# Neural-network predictions (not calculations)

| Crystal | Symmetry | Case | Functional | Remark | Result |
|---|---|---|---|---|---|
| ScCrAgSeO₈ | P-3m1 | 300 K | ML-r2SCAN | - | lattice thermal conductivity κl in the absence of isotopic disorder 1.9 W/mK |
| Cmcm Sr3Sn2O7(100) on Fm-3m PbTe(100) | - | - | ML-r2SCAN+rVV10 with HSE06 band edges | - | valence band step from PbTe to Sr₃Sn₂O₇ -2.4 eV |
| Ba5As | C2/m | As migration by the vacancy mechanism, path: the easiest | ML-r2SCAN on a learned potential's paths | - | diffusion barrier 1.5 eV |
| Ag3In3SiTe4S4 | P2 | - | ML-HSE06 | - | estimated Eg 1.4 eV |
| Cs₂ZnTiSe₄ | Fddd | native titanium interstitial | ML-r2SCAN with HSE06 band edges | further charges may be stable | acceptor ionization energy (-1/0) 2.5 eV |
| Sc₂O₂(O₂) | C2/m | (11-1)-oriented surface, from the bulk band edges | ML-r2SCAN | - | ionization potential (IP) 6.3 eV |
| a-(SrO)₀.₆₃(Al₂O₃)₀.₂₃₅(SiO₂)₀.₁₃₆ | - | - | ML-HSE06 | a learned potential made the glass | estimated electronic band gap taking tail states into account 4.7 eV |
| C₂₁H₂₁ClO₃Sn | R3 | - | ML-r2SCAN+rVV10 | - | effective mass of a hole (m*h) 14 m0 |
| BaSnSi₃O₉ | P-6c2 | nitrogen replacing oxygen | ML-r2SCAN with HSE06 band edges | further charges may be stable | acceptor ionization energy (-1/0) 2.7 eV |
| a-Ga₁₁Sb₁₈S₇₁ | - | - | ML-r2SCAN+D3 | a learned potential made the glass | E_form -0.2 eV per atom |
| Sr6MnS8 | Fm-3m | - | ML-HSE06 | - | estimated Eg 1.2 eV |
| Zr₃Zn on HfO₂ | - | - | ML-r2SCAN | a learned potential made the glass | unrelaxed work of separation 3.3 J m⁻² |
| double-layer Ti₂PTe₂ | - | - | ML-r2SCAN+rVV10 | this method failed a lab check | work of separation 0.37 J m⁻² |
| single-layer GeSe/Ta₂Se interface | - | - | ML-r2SCAN+rVV10 | - | unrelaxed work of separation W_sep 0.4 J m⁻² |
| Mg₃Sb₂ | R-3c | - | ML-r2SCAN | - | electronic dielectric constant 11 |
| CuAl2SbO6 | Pna21 | - | ML-r2SCAN+rVV10 | - | K0 161 GPa |
| Ag2HgGeSe2S2 | Pc | - | ML-r2SCAN | - | αV/3 at room temperature 8 ×10⁻⁶ K⁻¹ |
| Ca3Y12Mg3Ga6Pb4 | P-4 | - | ML-r2SCAN+rVV10 | - | modulus of rigidity (G) 37 GPa |
| Mn₃Cr on Al₂O₃ | - | - | ML-r2SCAN | a learned potential made the glass; this method failed a lab check | gate electrode EWF 4.2 eV |
| Ta5Si3 on CdZnTe2(001) | - | - | ML-r2SCAN with HSE06 band edges | this method failed a lab check | φBn 0.8 eV |
| FeVAsO6 | P42nm | - | ML-HSE06 | - | electronic dielectric constant 5.7 |
| Ag2Hg3Ga2Se2Cl6 | P-1 | - | ML-HSEsol | without LO-TO splitting | ω_max(Γ) 357 cm⁻¹ |
| a-Al₀.₄Zr₀.₃₄B₀.₂₆O₁.₂₉₉N₀.₂₄₇ | - | - | ML-r2SCAN+rVV10 | a learned potential made the glass | dens. 3.9 g/cm3 |
| Nd3Si2O8Cl | Pmc21 | - | ML-r2SCAN | - | average electron effective mass 1.0 m0 |
| RbNa2PO4 | Pmn21 | (110) surface | ML-r2SCAN | - | specific surface energy 0.4 J m⁻² |
| Li₆Al₇Tl₃GeSe₁₅S | P2₁/c | - | ML-r2SCAN+rVV10 | - | K0 29 GPa |
| 2L Ga | - | - | ML-r2SCAN+rVV10 | this method failed a lab check | work of separation 0.36 J m⁻² |
| In₂Ga₆Al | Cmmm | - | ML-r2SCAN | - | K0 54 GPa |
| C₁₂H₂₀Ge₂O₂ | P2₁/c | - | ML-r2SCAN+rVV10 | - | formation energy per atom -0.2 eV per atom |
| K₆Al₃NiH₁₄ | P4/mbm | - | ML-HSE06 | - | estimated Eg 0.9 eV |
| a-Ge₁₇As₂₂Te₁₁Se₅₀ | - | - | an ML model of a learned potential | - | dens. 4.3 g/cm3 |
| GaSb₂O₆ | P4₂/mnm | - | ML-HSE06 | - | estimated Eg 0.0 eV |